At the ML-r2SCAN with HSE06's shift level, amorphous Ga–As–Sb–Se (10 at.% Ga, 24 at.% As, 17 at.% Sb and 49 at.% Se) (remark: a learned potential made the glass; this method failed a lab check) shows a predicted Tauc gap of 1.22 eV.